ML-r2SCAN with HSE06 band edges predicts that vanadium at the silicon position in BaSi2O2N2 (Pbcn) (at the defect's most favorable μ limit) (remark: further charges may be stable) has a formation energy with the Fermi level at midgap of 1.57 eV.
ML-RPBE predicts that a (30-31) slab of ScCo3Ga2 (P6/mmm) has an E_ads(S) from RPBE of -2.22 eV.
ML-r2SCAN+rVV10 with HSE06 band edges gives the Pd (111)/PtSe2 monolayer junction (remark: this method failed a lab check) an electron Schottky barrier of 1.15 eV.
ML-r2SCAN+rVV10 gives a film of tetragonal CdZnTe2 (100) [zincblende (110)] on rhombohedral Sb2Te2Se (0001) (remark: this method failed a lab check) an ideal work of separation of 0.23 J m-2.
ML-r2SCAN with HSE06 band edges predicts that interstitial arsenic (As_i) in MgAs2O6 (P-31m) (remark: further charges may be stable) has a (0/+) charge transition level above the VBM of 4.77 eV.
ML-r2SCAN predicts that Sr5SbP2O13 (P-3) (remark: without LO-TO splitting) has a highest phonon wavenumber at q = 0 (without LO–TO splitting) of 1043 1/cm.
ML-r2SCAN gives Ba4YbSb3O12 (Cm) an E_form of -2.51 eV atom⁻¹.
ML-r2SCAN gives a neutral vacancy on the gold sublattice (V_Au) in LaAuSn2 (P21/m) (Au-rich chemical potentials) an E_f of 0.92 eV.
ML-r2SCAN with hybrid band edges gives the amorphous La0.6Lu0.4O1.5/GaN heterojunction (remark: a learned potential made the glass; this method failed a lab check) a conduction band offset (CBO, barrier for electrons) of 1.61 eV.
ML-r2SCAN with hybrid band edges predicts that the amorphous Hf0.6Y0.4O1.8/InGaSb2 heterojunction (remark: a learned potential made the glass; this method failed a lab check) has a conduction band offset (CBO, barrier for electrons) of 2.96 eV.
ML-r2SCAN+rVV10 predicts that C9H12N4O3 (P-1) has a hole effective mass mp* of 8.6 m0.
ML-PBEsol+U predicts that NaBiSiO5 (Pnma) has a static k value of 11.2.
ML-r2SCAN+rVV10 gives non-crystalline Sb46Ge33S21 (remark: a learned potential made the glass) a modulus of elasticity of 38.3 GPa.
ML-r2SCAN gives niobia (C2/m) a static k value of 23.2.
ML-r2SCAN+rVV10 gives monolayer GaSe on AuIn2(111) a work of separation without relaxation of 0.30 J m-2.
ML-r2SCAN gives Ni3MoO6 (R3) a hole effective mass mp* of 3.7 m0.